# Properties predicted by machine learning for possibly hypothetical materials

Q: What does ML-HSE06+SOC give for GaAs₁₋ₓSbₓ (x = 0.375)/GaAs₁₋ₓSbₓ (x = 0.9375) (substrate: InAs(001)) (remark: this method failed a lab check)?
A: The barrier height for holes going from GaAs₀.₆₂₅Sb₀.₃₇₅ to GaAs₀.₀₆₂₅Sb₀.₉₃₇₅ is -0.08 eV.

Task: estimate the ML-DFT (r2SCAN) result for SrMn₃O₄ (P3₁21).
Answer: bulk modulus 105 GPa

Task: estimate the ML-DFT (r2SCAN) result for the (010) surface of LiZnAsO4 (Pna21) (from the bulk band edges).
Answer: VBM depth below vacuum 7.85 eV

Q: What does ML-r2SCAN+rVV10 give for a (001)-oriented AlPS₄ surface (P-42c) (from the bulk band edges)?
A: The VBM depth below vacuum is 6.42 eV.

Q: What does ML-r2SCAN with HSE06 band edges give for the v(N) defect in MgGeN₂ (Pna2₁) (remark: further charges may be stable)?
A: The (0/-) acceptor level above the valence band is 3.30 eV.

Task: estimate the ML-DFT (r2SCAN) result for a (100)-oriented Ru₃RhSn₄ surface (Im-3m).
Answer: work function 4.31 eV

Task: estimate the ML-HSE06+SOC result for InₓAl₁₋ₓAs (x = 0.9375)/In₀.₂₅Al₀.₅Ga₀.₂₅Sb (substrate: InP(001)) (remark: this method failed a lab check).
Answer: barrier height for holes going from In₀.₉₃₇₅Al₀.₀₆₂₅As to In₀.₂₅Al₀.₅Ga₀.₂₅Sb -0.67 eV

Task: estimate the ML-r2SCAN+rVV10 result for I41/amd WB(001) on Pm-3m NdZn(111) (remark: this method failed a lab check).
Answer: work of separation 3.10 J m-2